According to ML-r2SCAN, the (0 0 1) surface of FeGa$_2$ in I4/mcm has a WF of 4.3 eV.
At the ML-r2SCAN level, the (10-11) surface of La$_3$WRe$_5$ in R-3m shows a WF of 2.5 eV.
At the ML-r2SCAN level, the (102) surface of Ru2CuGa in P4/mmm shows a WF of 4.9 eV.
According to ML-r2SCAN, the (110) surface of La5CoSn2 in Pbam has a WF of 2.7 eV.
According to ML-PBEsol, the (10-14) surface of Sr$_2$Ta$_6$NbPd$_{10}$ in R-3m has a WF of 3.6 eV.
At the ML-r2SCAN level, the (2 0 -1) surface of Sc$_5$Sm$_2$Ni in C2/m shows a WF of 3.2 eV.
According to ML-PBEsol, the (0 6 1) surface of Nb$_2$Cd$_2$In$_2$Sn$_7$ in Cmcm has a WF of 4.2 eV.
According to ML-r2SCAN, the (0 0 1) surface of MoIr in P4/mmm has a WF of 4.7 eV.